Surrogate-model predictions

Task: estimate the ML-predicted r2SCAN+rVV10 result for Im-3m Nb(110) on Pmn21 WTe2(001).
Answer: ideal work of separation 1.65 J m-2

Q: What does ML-predicted r2SCAN+rVV10 give for a film of Fe3Al2Si4(021) on AlP(110) (remark: this method failed a lab check: work of separation)?
A: The ideal work of separation is 1.71 J m-2.

Q: What does ML-predicted r2SCAN+rVV10 give for a film of Ru(10-10) on MoP(10-11)?
A: The ideal work of separation is 5.31 J m-2.

Q: What does ML-predicted r2SCAN+rVV10 give for a film of VB2(10-12) on Bi2Te2S(0001) (remark: this method failed a lab check: work of separation)?
A: The ideal work of separation is 1.5 J m-2.

Q: What does ML-predicted r2SCAN+rVV10 give for Pm-3m ScRh3(111) on P63/mmc Lu(0001)?
A: The ideal work of separation is 4.22 J m-2.

Q: What does ML-predicted r2SCAN+rVV10 give for P-62m TaN(10-10) on Pnnm CaBr2(110) (remark: this method failed a lab check: work of separation)?
A: The ideal work of separation is 0.71 J m-2.

Task: estimate the ML-predicted r2SCAN+rVV10 result for Cmcm ZrSi(001) on Fm-3m SrTe(100) (remark: this method failed a lab check: work of separation).
Answer: ideal work of separation 1.02 J m-2

Q: What does ML-predicted r2SCAN+rVV10 give for C2/c Nb2O5(100) on Pnnm CaCl2(110)?
A: The ideal work of separation is 0.65 J m-2.

Q: What does ML-predicted r2SCAN+rVV10 give for a film of SiC2N4(100) on NaF(100)?
A: The ideal work of separation is 0.17 J m-2.

Task: estimate the ML-predicted r2SCAN+rVV10 result for a film of SrCuAs(10-10) on LiAlSi(110).
Answer: ideal work of separation 1.21 J m-2

Task: estimate the ML-predicted r2SCAN+rVV10 result for a film of RhSi(100) on SrPd5(0001).
Answer: ideal work of separation 3.43 J m-2

Q: What does ML-predicted r2SCAN+rVV10 give for a film of HfMo2(111) on PtCoO2(0001)?
A: The ideal work of separation is 6.97 J m-2.

Task: estimate the ML-predicted r2SCAN+rVV10 result for a film of TaB2(0001) on Mg(10-10).
Answer: ideal work of separation 3.27 J m-2

Task: estimate the ML-predicted r2SCAN+rVV10 result for Re(0001) on RuB2(210) (remark: this method has passed no lab check, and failed one on pairs that react).
Answer: ideal work of separation 4.36 J m-2

Task: estimate the ML-predicted r2SCAN+rVV10 result for Ca(111) on Na2O(111) (remark: this method failed a lab check: a work of adhesion's change between two substrates).
Answer: ideal work of separation 0.43 J m-2

Q: What does ML-predicted r2SCAN+rVV10 give for a film of YNi2(110) on ZnTiO3(10-14) (remark: this method failed a lab check: work of separation)?
A: The ideal work of separation is 2.58 J m-2.

Q: What does ML-predicted r2SCAN+rVV10 give for Al(111) on LaAlO3(11−20) (remark: this method failed a lab check: a work of adhesion's change between two substrates)?
A: The ideal work of separation is 1.19 J m-2.

Q: What does ML-predicted r2SCAN+rVV10 give for a film of Ni(111) on Ti5Se4(110)?
A: The ideal work of separation is 2.25 J m-2.

Q: What does ML-predicted r2SCAN+rVV10 give for a film of AlAs(110) on Cu2S(101)?
A: The ideal work of separation is 0.88 J m-2.

Q: What does ML-predicted r2SCAN+rVV10 give for a film of ZrTe(11-20) on LiC(101) (remark: this method failed a lab check: work of separation)?
A: The ideal work of separation is 0.79 J m-2.

Task: estimate the ML-predicted r2SCAN+rVV10 result for W(110) on La2SiO5(100) (remark: this method failed a lab check: a work of adhesion's change between two substrates).
Answer: ideal work of separation 1.4 J m-2

Task: estimate the ML-predicted r2SCAN+rVV10 result for Ce(001) on ZrO2(001) (baddeleyite structure) (remark: this method failed a lab check: a work of adhesion's change between two substrates).
Answer: ideal work of separation 2.09 J m-2

Task: estimate the ML-predicted r2SCAN+rVV10 result for Pnnm OsSb2(101) on P-4m2 HgCdTe2(001) [zincblende (100)].
Answer: ideal work of separation 0.92 J m-2

Task: estimate the ML-predicted r2SCAN+rVV10 result for Pmmn Cu3Ge(001) on R-3m NaN3(11-20) (remark: this method failed a lab check: work of separation).
Answer: ideal work of separation 0.45 J m-2